crystal  method  remark  estimated Tauc bandgap E_g [eV]
amorphous Si88Ge12 oxide  ML-r2SCAN with HSE06's shift  a learned potential made the glass; this method failed a lab check  6.48
amorphous Sn–Sb–Te–Se (10 at.% Sn, 13 at.% Sb, 33 at.% Te and 44 at.% Se)  ML-r2SCAN with HSE06's shift  a learned potential made the glass; this method failed a lab check  0.77